Task: estimate the ML-r²SCAN result for LiBC [P63/mmc] (temperature: 300).
Answer: isotropic average of the lattice thermal conductivity tensor at room temperature without isotopic disorder (phonon Boltzmann equation, r2SCAN meta-GGA) 115 W m⁻¹ K⁻¹

Q: What does ML-r2SCAN+rVV10 give for the BeAl2O4 (100)/Cd (0001) interface (remark: this method failed a lab check)?
A: The work of separation is 1.15 J m⁻².

Q: What does ML-r2SCAN with HSE06 band edges give for NiGa on ZnO(000-1) (remark: this method failed a lab check)?
A: The electron barrier height is -0.15 eV.

Task: estimate the ML-r²SCAN result for Ca2SGa10 [P2/m].
Answer: intraband plasma frequency 4.06 eV

Task: estimate the ML-r2SCAN+rVV10 result for monoclinic Ta2O5 (100) with a hexagonal ZnS (0001)A [4H polytype] overlayer (remark: this method failed a lab check).
Answer: work of separation 0.86 J m⁻²

Task: estimate the ML-r²SCAN result for Y3IrSn3 (001) [C2/m].
Answer: γ_surf 0.98 J m⁻²

Task: estimate the ML-r2SCAN+rVV10 result for tetragonal TaO2 (110) with a rhombohedral Ti5Al2C3 (0001) overlayer, coincidence cell 4 (remark: this method failed a lab check).
Answer: work of separation 3.38 J m⁻²

Task: estimate the ML-r2SCAN+rVV10 with HSE06 band edges result for the WO3 (001)/Mo (110) interface.
Answer: electron barrier height 0.07 eV